Estimates, from a fitted model

# ML-estimated Debye temperature θ_D [K]; ML-estimated enthalpy of formation [eV/at.]; ML-estimated thermal conductivity κ [W/(m K)]; ML-estimated volume per atom V₀ [Å³/atom]
LuPbCu4 = 246, -0.22, 25.9, 15.80
PdSnTe3 = 158, -0.28, 1.67, 28.9
Si0.1Ga0.9 = 252, -0.05, 35.5, 18.18
Al4Co0.2Pb0.8FeMnNi = 377, -0.30, 6.9, 14.62
P4/mmm FeIn5Hf = 222, -0.15, 19.1, 20.8
YSnTe = 244, -1.1, 15.4, 27.8
MgPd1.25Sb0.92Si0.08 = 253, -0.68, 18.3, 18.73
YbHgSn = 172, -0.57, 5.7, 25.7
ScOs1.9Ru0.1 = 317, -0.34, 12.2, 16.43
LiTlH4S3 = 173, -0.40, 0.98, 17.54
HfMgB6Pt11 = 260, -0.46, 10.7, 13.15
Sc3W2 = 260, 0.00, 12.1, 20.4
I4/mcm Se5Ge3 = 179, -0.33, 2.04, 26.6
Sr2Cr3(PO)2 = 370, -1.6, 3.56, 15.70
AlCo2Pd = 388, -0.37, 72, 12.67
Fm-3m Pb0.7Sn0.3Se0.4Te0.6 = 176, -0.39, 1.16, 31.1
NaTi2Re4O11 = 441, -2.1, 3.01, 11.24
BaCdPb = 162, -0.50, 1.18, 34.1
CoAs0.9P0.1 = 409, -0.33, 10.5, 13.30
Bi2Rh1.75Sc1.75S2 = 189, -1.0, 8.3, 20.9
ClSn2 = 181, -0.55, 4.86, 28.7
YAs4Ge12 = 299, -0.14, 8.8, 21.3
LuNiCoC = 342, -0.44, 7.6, 12.75
In9Pd13 = 241, -0.60, 26.7, 16.82